Surrogate-model predictions for materials that may not exist (not simulated directly)

| Crystal | Space group | Functional | Result |
|---|---|---|---|
| Pt<sub>3</sub>Rb<sub>2</sub>O<sub>7</sub> | P2<sub>1</sub>/m, no. 11 | ML-DFT-r2SCAN | r2SCAN-calculated ε<sub>inf</sub> 5.1 |
| Fr<sub>7</sub>F<sub>16</sub> | Cc, no. 9 | ML-DFT-HSE06 | ε<sub>∞</sub> 2.5 |